Estimates, from a fitted model

For each compound: ML-estimated elastic constant C44 [gigapascals]; ML-estimated bulk modulus B [GPa]; ML-estimated Debye temperature [kelvins]
Zr(TeO4)2: 100 128 489
SnZn2: 28.1 57 250
NbVW: 59 238 324
YbCo3: 37.4 119 256
CaTiSe3: 21.1 55 245
ScZn0.95Si0.05: 66 79 390
V0.13Ru0.87: 177 296 501
HBrO3: 11.3 17.3 247
AlCrNi2: 123 163 375
GeCl: 6.9 11.7 160
Nd0.25Sm0.75O0.96: 57 112 351
Sn0.99Pb0.01: 24.4 51 198
Mn3Ga2(SiO4)3: 83 172 633
Mg0.96Cu0.04O (#225): 145 159 882
GaBrO3: 16.8 34.6 270
Zn0.6Pd0.4: 49.7 132 329
Zn0.8Ba0.2F2: 31.2 74 351
Ce0.88Ho0.12: 21.4 21.7 134
BaCrGa: 12.3 32.1 184
W0.3Mn0.7: 119 209 392
Rh3Ge: 92 240 343
Ag0.45Li0.55Br: 9.2 29.6 176
RbZnCl3: 7.0 15.6 174
Ca3Tc4O17: 20.2 31.1 295